{"formula": "Ca₁₀GaBiAs₂SeS₉", "sg": "P2/m", "xc": "ML-r²SCAN with spin–orbit coupling", "valence spin splitting coefficient α [eV Å]": 0.0000}
{"formula": "C₄H₇BFr₂P₂O₂", "sg": "P2₁/c", "xc": "ML-r²SCAN with spin–orbit coupling", "valence spin splitting coefficient α [eV Å]": 0.0000}
{"formula": "Bi₃GaS₆", "sg": "Pnnm", "xc": "ML-r²SCAN with spin–orbit coupling", "valence spin splitting coefficient α [eV Å]": 0.0000}
{"formula": "Tl₃OI", "sg": "P6₃/mmc", "xc": "ML-r²SCAN with spin–orbit coupling", "valence spin splitting coefficient α [eV Å]": 0.0000}
{"formula": "CaRuO₃(O₂)", "sg": "C2/m", "xc": "ML-r²SCAN with spin–orbit coupling", "valence spin splitting coefficient α [eV Å]": 0.0000}
{"formula": "Na₃In₃Te₄S₂", "sg": "R3m", "xc": "ML-r²SCAN with spin–orbit coupling", "valence spin splitting coefficient α [eV Å]": 0.2305}
{"formula": "TlCaSeBr", "sg": "P4₂/mmc", "xc": "ML-r²SCAN with spin–orbit coupling", "valence spin splitting coefficient α [eV Å]": 0.0000}
{"formula": "Sr₄SnP₄", "sg": "P4₂/nmc", "xc": "ML-r²SCAN with spin–orbit coupling", "valence spin splitting coefficient α [eV Å]": 0.0000}
{"formula": "SrAgAlSe₃", "sg": "P2₁/m", "xc": "ML-r²SCAN with spin–orbit coupling", "valence spin splitting coefficient α [eV Å]": 0.0000}
{"formula": "YNb₃N₆", "sg": "P2₁/m", "xc": "ML-r²SCAN with spin–orbit coupling", "valence spin splitting coefficient α [eV Å]": 0.0000}
{"formula": "C₁₄Cs₁₉BF₂Se₃", "sg": "C2/c", "xc": "ML-r²SCAN with spin–orbit coupling", "valence spin splitting coefficient α [eV Å]": 0.0000}
{"formula": "Mg₂Ge₃O₈", "sg": "C2/m", "xc": "ML-r²SCAN with spin–orbit coupling", "valence spin splitting coefficient α [eV Å]": 0.0000}
{"formula": "BaLaCuTeSeS", "sg": "Pnma", "xc": "ML-r²SCAN with spin–orbit coupling", "valence spin splitting coefficient α [eV Å]": 0.0000}
{"formula": "CrOs2F11", "sg": "Pmn21", "xc": "ML-r²SCAN with spin–orbit coupling", "valence spin splitting coefficient α [eV Å]": 0.0753}
{"formula": "LiTlCuInS₄", "sg": "I-4", "xc": "ML-r²SCAN with spin–orbit coupling", "valence spin splitting coefficient α [eV Å]": 0.0974}
{"formula": "La2Se5", "sg": "R3", "xc": "ML-r²SCAN with spin–orbit coupling", "valence spin splitting coefficient α [eV Å]": 0.1530}
{"formula": "Ga(OH)3", "sg": "R-3", "xc": "ML-r²SCAN with spin–orbit coupling", "valence spin splitting coefficient α [eV Å]": 0.0000}
{"formula": "SbOBr", "sg": "P2₁/m", "xc": "ML-r²SCAN with spin–orbit coupling", "valence spin splitting coefficient α [eV Å]": 0.0000}
{"formula": "BeZnSn2As4", "sg": "I-4", "xc": "ML-r²SCAN with spin–orbit coupling", "valence spin splitting coefficient α [eV Å]": 0.1217}
{"formula": "Lu2WO6", "sg": "Immm", "xc": "ML-r²SCAN with spin–orbit coupling", "valence spin splitting coefficient α [eV Å]": 0.0000}
{"formula": "YNbIr2Sn2", "sg": "Pmn21", "xc": "ML-r²SCAN with spin–orbit coupling", "valence spin splitting coefficient α [eV Å]": 0.1430}
{"formula": "In₂AlAsP₂", "sg": "P2₁", "xc": "ML-r²SCAN with spin–orbit coupling", "valence spin splitting coefficient α [eV Å]": 0.1043}
{"formula": "LaGeCl₇", "sg": "P2₁/c", "xc": "ML-r²SCAN with spin–orbit coupling", "valence spin splitting coefficient α [eV Å]": 0.0000}
{"formula": "Sn₂(VO₄)Cl", "sg": "Ama2", "xc": "ML-r²SCAN with spin–orbit coupling", "valence spin splitting coefficient α [eV Å]": 0.0920}
{"formula": "Bi₂Al₄O₉", "sg": "P1", "xc": "ML-r²SCAN with spin–orbit coupling", "valence spin splitting coefficient α [eV Å]": 0.1936}
{"formula": "C11H9Br2NiO2", "sg": "P-1", "xc": "ML-r²SCAN with spin–orbit coupling", "valence spin splitting coefficient α [eV Å]": 0.0000}
{"formula": "In(SeAg)Se", "sg": "Pc", "xc": "ML-r²SCAN with spin–orbit coupling", "valence spin splitting coefficient α [eV Å]": 0.1889}
{"formula": "Fr₉MoCl₃O₆", "sg": "Pm-3m", "xc": "ML-r²SCAN with spin–orbit coupling", "valence spin splitting coefficient α [eV Å]": 0.0000}
{"formula": "Rh(SeH)Se", "sg": "Pc", "xc": "ML-r²SCAN with spin–orbit coupling", "valence spin splitting coefficient α [eV Å]": 0.2014}
{"formula": "Rb₂ZnO₂", "sg": "P2₁/c", "xc": "ML-r²SCAN with spin–orbit coupling", "valence spin splitting coefficient α [eV Å]": 0.0000}
{"formula": "Ca₂RhNbO₆", "sg": "P2₁/c", "xc": "ML-r²SCAN with spin–orbit coupling", "valence spin splitting coefficient α [eV Å]": 0.0000}
{"formula": "FeGa₂S₅", "sg": "Pmn2₁", "xc": "ML-r²SCAN with spin–orbit coupling", "valence spin splitting coefficient α [eV Å]": 0.0620}